Estimates for ideal, clean interfaces

I-42d AgGaSe2(110) on Fm-3m Na2Se(111) | ML-estimated r²SCAN+rVV10 | work of interfacial separation 0.3 J/m2
PtSe2(0001) (P-3m1) deposited on Pm(0001) (P63/mmc) | ML-estimated r²SCAN+rVV10 | work of interfacial separation 2.6 J/m2
Fe4N(110) (Pm-3m) deposited on ZnSnSb2(110) (I-42d) | ML-estimated r²SCAN+rVV10 (remark: this method failed a lab check: work of separation) | work of interfacial separation 2.7 J/m2
YSi2(103) (I41/amd) deposited on BaCu2S2(001) (Pnma) | ML-estimated r²SCAN+rVV10 (remark: this method failed a lab check: work of separation) | work of interfacial separation 1.9 J/m2
Pt(100) (Fm-3m) deposited on K3Bi(10-10) (P63/mmc) | ML-estimated r²SCAN+rVV10 (remark: this method failed a lab check: work of separation) | work of interfacial separation 1.8 J/m2
HfMo2(110) (Fd-3m) deposited on Sr3V2O8(01-12) (R-3m) | ML-estimated r²SCAN+rVV10 (remark: this method failed a lab check: work of separation) | work of interfacial separation 1.8 J/m2
I4/mmm In(101) on C2/m Nb2Se(001) | ML-estimated r²SCAN+rVV10 | work of interfacial separation 1 J/m2
Hf3AlN(021) (Cmcm) deposited on Na(100) (Im-3m) | ML-estimated r²SCAN+rVV10 | work of interfacial separation 1.1 J/m2
I41/amd Sn(110) on Pm-3m ScF3(100) | ML-estimated r²SCAN+rVV10 (remark: this method failed a lab check: work of separation) | work of interfacial separation 0.4 J/m2
Rb2P3(111) (Fmmm) deposited on SrTiO3(100) (Pm-3m) | ML-estimated r²SCAN+rVV10 | work of interfacial separation 0.8 J/m2
Pnma ZrPtGe(001) on Pm-3m CoAl(110) | ML-estimated r²SCAN+rVV10 | work of interfacial separation 3.5 J/m2
Ag(100) (Fm-3m) deposited on VTc(100) (Pm-3m) | ML-estimated r²SCAN+rVV10 | work of interfacial separation 3.6 J/m2
ZrB12(111) (Fm-3m) deposited on Mo2C(010) (Pbcn) | ML-estimated r²SCAN+rVV10 | work of interfacial separation 5.3 J/m2
Pnma Ca2Ge(100) on Fm-3m SrTe(100) | ML-estimated r²SCAN+rVV10 | work of interfacial separation 0.7 J/m2
Ti(0001)/Sc-terminated ScB2(11−21) stack | ML-estimated r²SCAN+rVV10 (remark: this method has passed no lab check, and failed one on pairs that react) | work of separation (WoS) 2.9 J/m2
TaB2(0001) (P6/mmm) deposited on RbSmO2(10-14) (R-3m) | ML-estimated r²SCAN+rVV10 (remark: this method failed a lab check: work of separation) | work of interfacial separation 1.3 J/m2
Ti2AlC(0001) (P63/mmc) deposited on ZrB12(110) (Fm-3m) | ML-estimated r²SCAN+rVV10 | work of interfacial separation 5.6 J/m2
ZrSiS(001) (P4/nmm) deposited on CsH(110) (Fm-3m) | ML-estimated r²SCAN+rVV10 (remark: this method failed a lab check: work of separation) | work of interfacial separation 0.3 J/m2
CuZn(110)/Y2Si2O7(110) stack | ML-estimated r²SCAN+rVV10 (remark: this method failed a lab check: a work of adhesion's change between two substrates) | work of separation (WoS) 0.9 J/m2
HfSi2(010) (Cmcm) deposited on Co2Si(100) (Pnma) | ML-estimated r²SCAN+rVV10 | work of interfacial separation 5.6 J/m2
MoB(001) (I41/amd) deposited on AlB2(10-11) (P6/mmm) | ML-estimated r²SCAN+rVV10 | work of interfacial separation 3 J/m2
ScS(100) (Fm-3m) deposited on Li3TaO4(001) (C2/c) | ML-estimated r²SCAN+rVV10 (remark: this method failed a lab check: work of separation) | work of interfacial separation 0.9 J/m2
PtTe2(0001) (P-3m1) deposited on Nb2GaC(0001) (P63/mmc) | ML-estimated r²SCAN+rVV10 | work of interfacial separation 2.3 J/m2
P4/mmm MnPt(101) on I4/mmm TiAl3(101) | ML-estimated r²SCAN+rVV10 | work of interfacial separation 3.5 J/m2